rhombohedral Fe1 O13 Pb4 Sb3 (R3m, #160) was studied in ML-r2SCAN meta-GGA, where its hole eff. mass equals 2.72 mₑ. Within ML-r²SCAN+rVV10, Ba₂FeScS₅ (P6₂22) is found to have a hole eff. mass of 2.54 mₑ. Within an ML model of a calculation of effective masses (r²SCAN on HSE06's structure, without spin-orbit coupling), hexagonal B1 C1 Mg1 N3 (P6$_{3}$/m, #176) is found to have an average hole effective mass of 1.76 mₑ. cubic Ba1 Ca1 Nb1 O6 Y1 (F$\bar{4}$3m, #216) was studied in ML-r2SCAN meta-GGA, where its hole eff. mass equals 2.16 mₑ.